{"formula": "cubic Mo2Ni21B7", "sg": "Fm-3m, No. 225", "xc": "ML-DFT-r2SCAN", "free-carrier plasma frequency [eV]": 2.41}